At the ML-r²SCAN level, scandium manganese iron oxide (ScMnFeO₄) (space group C2/m) shows a modulus of elasticity in shear of 58 GPa.
According to ML-r²SCAN+U+rVV10, cesium chromium bromide (CsCrBr₃) (space group I4/mmm) has a modulus of elasticity in shear of 11.4 GPa.
According to ML-r²SCAN, amorphous 47.7HfO₂·43.5MgO·3.6B₂O₃·5.2SiO₂ (remark: a learned potential made the glass) has a static relative permittivity of 14.1.
According to ML-r²SCAN, Sr₃Sc₂MoPtO₈ (space group C2/m) (temperature: 300 K) has a lattice thermal conductivity κ_l in the absence of isotopic disorder of 3.3 W/(m·K).
At the ML-r²SCAN+rVV10 level, sodium vanadium zinc oxide (Na₃V₅ZnO₁₅) (space group P1̄) shows an effective mass of a hole (m*_h) of 6.9 m0.
At the ML-r²SCAN+rVV10 level, rhombohedral AlF₃(011̄2)/tetragonal AgAlSe₂(101) (remark: this method failed a lab check) shows an interfacial work of separation of 0.73 J/m^2.
At the ML-r²SCAN with HSE06 band edges level, VRh on top of InGaAs₂(001) (remark: this method failed a lab check) shows a Φ_Bn of -0.02 eV.
According to ML-r²SCAN with HSE06 band edges, a lithium-for-calcium substitution in calcium niobium oxide (Ca₄Nb₂O₉) (space group P2₁/c) (in the growth regime where the defect forms most readily) (remark: further charges may be stable) has a midgap formation energy of 0.28 eV.
According to ML-HSE06 + SOC, the MgTe/Hg₀.₁₂₅Zn₀.₃₇₅Cd₀.₅Te heterojunction on a (001) CdTe substrate (remark: this method failed a lab check) has a valence-band offset (MgTe minus Hg₀.₁₂₅Zn₀.₃₇₅Cd₀.₅Te) of -0.81 eV.
At the ML-HSE level, Br vacancy in GaTeBr (space group Pnnm) (remark: further charges may be stable) shows a (0/−1) charge transition level above the VBM of 1.60 eV.
At the ML-r²SCAN+D3 level, amorphous Ge33Ga9Se58 (remark: a learned potential made the glass) shows an energy of formation of -0.26 eV/atom.
At the ML-r²SCAN+rVV10 level, β-P₄S₃I₂ shows a bulk modulus of 11.4 GPa.